Predictions of a model fitted to DFT for materials that may not exist (not first-principles results).

We ran ML-r²SCAN+rVV10 with HSE06 band edges on a vacant Ge site in Ag2CdGeS4 (I-4) (in the growth that favours it most) (remark: further charges may be stable) and found that its formation energy ΔEf with the Fermi level at the center of the bandgap is 2.43 eV.
When the WAg2Se4 bilayer is calculated with ML-r²SCAN+rVV10 (remark: this method failed a lab check), the ideal work of separation is 0.280 J m⁻².